Q: What does ML-DFT (r2SCAN) give for Cd8B2Pd5Pt4 (R3m)?
A: The localised surface plasmon Q factor (−ε1/ε2) for 633 nm light is 0.42.

Task: estimate the ML-DFT (r2SCAN) result for Y3Ag2Pd7 (R-3m).
Answer: localised surface plasmon Q factor (−ε1/ε2) for 633 nm light 0.20

Task: estimate the ML-DFT (r2SCAN) result for Ba2La2As3 (R-3m).
Answer: localised surface plasmon Q factor (−ε1/ε2) for 633 nm light 0.00

Task: estimate the ML-DFT (r2SCAN) result for Tb3Ni6Al2 (Im-3m).
Answer: localised surface plasmon Q factor (−ε1/ε2) for 633 nm light 0.46